# Surrogate-model predictions for real and hypothetical materials

| Formula | Symmetry | Theory | Average interband dielectric loss factor ε″ over the 800–2500 nm band |
|---|---|---|---|
| rhombohedral TlAmS₂ | R-3m, No. 166 | ML-DFT (r2SCAN) | 4.4 |
| monoclinic Hf₂NiAs₂ | C2/m, No. 12 | ML-DFT (r2SCAN) | 33.5 |
| monoclinic Sr₆IrN | C2/m, No. 12 | ML-r2SCAN+rVV10 | 17.0 |
| cubic HfAl₃C₄ | Pm-3m, No. 221 | ML-DFT (r2SCAN) | 16.6 |
| trigonal HfU₃C₂S₂ | P3m1, No. 156 | ML-DFT (r2SCAN) | 29.2 |
| tetragonal Th₃Ni₂B₂C₃ | I4/mmm, No. 139 | ML-DFT (r2SCAN) | 17.1 |
| orthorhombic Pd₆Cu₅Al | Cmmm, No. 65 | ML-DFT (r2SCAN) | 29.9 |
| monoclinic K₅Nb₁₀IrW₆ | Pc, No. 7 | ML-DFT (r2SCAN) | 35.3 |